Hf2Cu5B4 (Pbam) | ML-r2SCAN meta-GGA | rms Fermi velocity: 4.59 ×10⁵ m/s
Pd₅In₆ (Immm) | ML-r2SCAN meta-GGA | rms Fermi velocity: 8.1 ×10⁵ m/s